Machine-learning estimates, not calculations

indium gallium zinc oxide (InGaZnO4) [P2/m, monoclinic], defect pair of a Hf-on-Zn substitution and a Sn-on-Ga substitution, modeled as an ordered alloy by ML-predicted HSE06 (remark: shallow levels aren't counted) => (+1/+3) charge transition level above the VBM 2.96 eV
bixbyite diindium trioxide [Ia-3, cubic], defect pair of a C-on-In substitution and a Co interstitial by estimated HSE06 (remark: shallow levels aren't counted) => (+3/+4) charge transition level above the VBM 0.77 eV
B1 magnesium monoxide, defect pair of a C-on-O substitution and a Fe interstitial by surrogate HSE06 (remark: shallow levels aren't counted) => (+3/+4) charge transition level above the VBM 1.31 eV
diamond cubic elemental silicon [Fd-3m, cubic], defect pair of a substitutional O dopant and a substitutional Se dopant by ML-HSE06 (remark: shallow levels aren't counted) => (+1/+2) charge transition level above the VBM 0.4 eV
α-quartz silicon(IV) oxide [P3221, trigonal], defect pair of a vacant O site and a Li interstitial by surrogate HSE06 (remark: shallow levels aren't counted) => (+1/+3) charge transition level above the VBM 1.69 eV
3C-carborundum, defect pair of a Ge-on-C substitution and a Ge-on-C substitution by ML-estimated HSE06 (remark: shallow levels aren't counted) => (+1/+2) charge transition level above the VBM 0.31 eV
anatase (titanium(IV) oxide), defect pair of a Ca-on-Ti substitution and a Sn-on-Ti substitution by estimated HSE06 (remark: shallow levels aren't counted) => (0/+1) charge transition level above the VBM 0.77 eV
zinc-blende aluminium arsenide [F-43m, cubic], defect pair of a N-on-As substitution and a vacant Al site by ML-HSE06 (remark: shallow levels aren't counted) => (-3/-2) charge transition level above the VBM 1.43 eV